Surrogate-model predictions

- I4/mcm Ta5Ge3(110)/I4/mcm Mo5Si3(110): surrogate r²SCAN+rVV10 work of separation 5.5 J/m²
- P63/mmc Ti2AlC(0001)/Fm-3m Mg2Sn(111): surrogate r²SCAN+rVV10 (remark: this method failed a lab check: work of separation) work of separation 2.2 J/m²
- Pmmn Cu3Ge(100)/P-62m Pt2Ge(10-10): surrogate r²SCAN+rVV10 work of separation 2.9 J/m²
- Fm-3m Cu(111)/Fm-3m SnTe(110): surrogate r²SCAN+rVV10 (remark: this method failed a lab check: work of separation) work of separation 1.4 J/m²
- Pm-3m VRh3(100)/I4/mcm CuAl2(101): surrogate r²SCAN+rVV10 work of separation 4.4 J/m²
- CuPd(110)/α-silicon nitride-structured Si3N4(10−10) interface: surrogate r²SCAN+rVV10 (remark: this method failed its lab check) work of separation 2.3 J/m²
- I4/mmm TiAl3(112)/P-1 HfZrO4(101) [baddeleyite (-101)]: surrogate r²SCAN+rVV10 (remark: this method failed a lab check: work of separation) work of separation 1.5 J/m²
- Fm-3m Au(111)/Fddd InOF(100): surrogate r²SCAN+rVV10 (remark: this method failed a lab check: work of separation) work of separation 0.9 J/m²
- P4/nmm ZrSiS(001)/P63mc CdS(11-20): surrogate r²SCAN+rVV10 (remark: this method failed a lab check: work of separation) work of separation 0.4 J/m²
- Pm-3m NbRh3(100)/P63/mmc RhTe(10-10): surrogate r²SCAN+rVV10 work of separation 3.1 J/m²
- I4/mmm Y2BiO2(001)/Pbam Ru5Si3(100): surrogate r²SCAN+rVV10 work of separation 2.8 J/m²
- Fd-3m Si(100)/Fd-3m Ge(100): surrogate r²SCAN+rVV10 work of separation 2.2 J/m²
- V(110) on Mg-ended KMgF3(001) (cubic perovskite structure): surrogate r²SCAN+rVV10 (remark: this method failed a lab check: a work of adhesion's change between two substrates) work of separation 0.6 J/m²
- Fm-3m Pt(111)/I-42d AgGaSe2(110): surrogate r²SCAN+rVV10 (remark: this method failed a lab check: work of separation) work of separation 1.7 J/m²
- P63/mmc Ti3AlC2(0001)/Fm-3m NbC(100): surrogate r²SCAN+rVV10 work of separation 3.9 J/m²
- Pm-3m TlCl(110)/Fm-3m PbTe(110): surrogate r²SCAN+rVV10 work of separation 0.4 J/m²